Surrogate-model predictions

{"compound": "cubic YAg(111)/cubic C(100) junction", "method": "estimated r2SCAN+rVV10", "remark": "this method failed a lab check: work of separation", "interface separation energy [J m-2]": 3.16}
{"compound": "Fm-3m Co2FeAl(110) on P212121 Ag2GeO3(001)", "method": "estimated r2SCAN+rVV10", "remark": "this method failed a lab check: work of separation", "interface separation energy [J m-2]": 2.5}
{"compound": "cubic ZrN(100)/tetragonal FeNi(001) junction", "method": "estimated r2SCAN+rVV10", "interface separation energy [J m-2]": 2.73}
{"compound": "hexagonal Nb₂AlC(0001)/orthorhombic IrGe(011) junction", "method": "estimated r2SCAN+rVV10", "interface separation energy [J m-2]": 4.42}
{"compound": "cubic Ta(110)/tetragonal BaWO₄(101) junction", "method": "estimated r2SCAN+rVV10", "remark": "this method failed a lab check: work of separation", "interface separation energy [J m-2]": 0.84}
{"compound": "cubic Cs(100)/cubic PmPo(100) junction", "method": "estimated r2SCAN+rVV10", "interface separation energy [J m-2]": 0.46}
{"compound": "cubic Ac(100)/cubic VN(100) junction", "method": "estimated r2SCAN+rVV10", "interface separation energy [J m-2]": 1.84}
{"compound": "cubic Co₂FeAl(110)/tetragonal Si₃Ge(112) [diamond structure (110)] junction", "method": "estimated r2SCAN+rVV10", "remark": "this method failed a lab check: work of separation", "interface separation energy [J m-2]": 3.48}
{"compound": "orthorhombic BaSiO₃(001)/tetragonal SrO₂(001) junction", "method": "estimated r2SCAN+rVV10", "interface separation energy [J m-2]": 0.55}
{"compound": "monoclinic HgCdO₂(11-1)/monoclinic ScTaO₄(010) junction", "method": "estimated r2SCAN+rVV10", "interface separation energy [J m-2]": 1.26}
{"compound": "cubic LaRu₂(110)/trigonal MgBe₂N₂(10-11) junction", "method": "estimated r2SCAN+rVV10", "remark": "this method failed a lab check: work of separation", "interface separation energy [J m-2]": 1.66}
{"compound": "Bi(0001) bonded to FeSi-structured CoSi(001)", "method": "estimated r2SCAN+rVV10", "remark": "this method has passed no lab check, and failed one on pairs that react", "work of interfacial separation per unit area [J m-2]": 1.02}
{"compound": "TiSi₂(001) [Fddd]/SnSe(100) [Pnma] junction", "method": "estimated r2SCAN+rVV10", "remark": "this method failed a lab check: work of separation", "interface separation energy [J m-2]": 0.96}
{"compound": "trigonal Sm₂O₂S(0001)/tetragonal PtS(100) junction", "method": "estimated r2SCAN+rVV10", "interface separation energy [J m-2]": 1.17}
{"compound": "orthorhombic LaYO₃(100)/orthorhombic Ag₂SeO₄(011) junction", "method": "estimated r2SCAN+rVV10", "interface separation energy [J m-2]": 1.33}
{"compound": "Al(001) on Ni2B(112) (CuAl2 structure)", "method": "estimated r2SCAN+rVV10", "remark": "this method has passed no lab check, and failed one on pairs that react", "work of interfacial separation per unit area [J m-2]": 3.84}
{"compound": "I4/mcm Ta5Si3(101) on Im-3m Nb(110)", "method": "estimated r2SCAN+rVV10", "interface separation energy [J m-2]": 4.33}
{"compound": "cubic Cs(100)/hexagonal TiB₂(10-11) junction", "method": "estimated r2SCAN+rVV10", "interface separation energy [J m-2]": 0.78}
{"compound": "cubic ZrO₂(110)/orthorhombic BaMgF₄(010) junction", "method": "estimated r2SCAN+rVV10", "interface separation energy [J m-2]": 0.91}
{"compound": "tetragonal TaMoN(001)/cubic DyNiSb(100) junction", "method": "estimated r2SCAN+rVV10", "remark": "this method failed a lab check: work of separation", "interface separation energy [J m-2]": 1.97}
{"compound": "orthorhombic Ti₉Se₂(100)/cubic LaMg₂(110) junction", "method": "estimated r2SCAN+rVV10", "interface separation energy [J m-2]": 2.33}
{"compound": "cubic CsPbF₃(100)/tetragonal ZnGeAs₂(110) junction", "method": "estimated r2SCAN+rVV10", "interface separation energy [J m-2]": 0.33}
{"compound": "cubic TiC(100)/hexagonal Ti₃AlC₂(0001) junction", "method": "estimated r2SCAN+rVV10", "interface separation energy [J m-2]": 4.07}
{"compound": "cubic Cu(111)/tetragonal MnPd(110) junction", "method": "estimated r2SCAN+rVV10", "interface separation energy [J m-2]": 3.01}
{"compound": "hexagonal Sm(0001)/cubic TiRu(110) junction", "method": "estimated r2SCAN+rVV10", "interface separation energy [J m-2]": 3.31}
{"compound": "hexagonal Ti₂InN(0001)/orthorhombic K₂PtS₂(001) junction", "method": "estimated r2SCAN+rVV10", "remark": "this method failed a lab check: work of separation", "interface separation energy [J m-2]": 0.46}
{"compound": "P-62m Pd2Ge(10-10) on F-43m CuCl(110)", "method": "estimated r2SCAN+rVV10", "remark": "this method failed a lab check: work of separation", "interface separation energy [J m-2]": 1.01}
{"compound": "trigonal Ta₂N(10-10)/hexagonal PtSn(10-10) junction", "method": "estimated r2SCAN+rVV10", "interface separation energy [J m-2]": 2.64}
{"compound": "tetragonal ZnSnP₂(110)/tetragonal AlGaAs₂(100) [zincblende (110)] junction", "method": "estimated r2SCAN+rVV10", "interface separation energy [J m-2]": 1.98}
{"compound": "cubic InTe(100)/hexagonal TaB₂(0001) junction", "method": "estimated r2SCAN+rVV10", "interface separation energy [J m-2]": 2.43}
{"compound": "hexagonal Co(0001)/cubic NbN(100) junction", "method": "estimated r2SCAN+rVV10", "interface separation energy [J m-2]": 2.93}
{"compound": "hexagonal Ta₂AlC(0001)/cubic MgAg(110) junction", "method": "estimated r2SCAN+rVV10", "interface separation energy [J m-2]": 3.43}